ML-r²SCAN+rVV10 gives Br4CdH4Sr3 (P4mm) an effective mass of electrons of 0.5 m_e.

ML-r²SCAN+rVV10 predicts that Ca4Al3CrSiBO14 (P1) has an effective mass of electrons of 13 m_e.

ML-r²SCAN gives magnesium beryllium telluride (MgBe3Te4) (I-42m) an effective mass of electrons of 0.4 m_e.

ML-r²SCAN gives Rb2NaAl2(AsO4)3 (P21/c) an effective mass of electrons of 0.5 m_e.

ML-r²SCAN predicts that thallium cerium sulfide (TlCeS2) (R-3m) has an effective mass of electrons of 9 m_e.

ML-r²SCAN gives C2N6Si5Zn3 (Pc) an effective mass of electrons of 0.4 m_e.

ML-r²SCAN+rVV10 predicts that BrCl2CsPb (P2_1/m) has an effective mass of electrons of 0.6 m_e.

ML-r²SCAN gives Bi3O12Sb2Ta (I4_1md) an effective mass of electrons of 0.6 m_e.

ML-r²SCAN+rVV10 gives lanthanum aluminum vanadium selenide (La3AlVSe7) (P6_3) an effective mass of electrons of 5 m_e.

ML-r²SCAN+rVV10 gives CdCs2GeTe4 (Fmm2) an effective mass of electrons of 0.5 m_e.

ML-r²SCAN+rVV10 gives B2O6Sr3 (R-3c) an effective mass of electrons of 0.5 m_e.

ML-r²SCAN+rVV10 gives Rb2NbI2Cl4 (C2/m) an effective mass of electrons of 3 m_e.